## NaTi2S (Cmcm)
ML-PBEsol results
Young's modulus (Y): 78 GPa

## Ba3Hf4In2 (C2/m)
ML-r2SCAN results
density of states at the Fermi energy: 0.73 per eV per atom